# Machine-learning estimates (not simulated directly)

According to ML-r2SCAN+rVV10 with HSE06 band edges, 1L-α-In2Se3 (octahedral indium down)/palladium(110) (remark: this method failed a lab check) has a Schottky barrier to the conduction band of -0.22 eV.
According to ML-r2SCAN+rVV10 with HSE06 band edges, 1L-ZrNCl/lead(110) (remark: this method failed a lab check) has a Schottky barrier to the conduction band of 0.13 eV.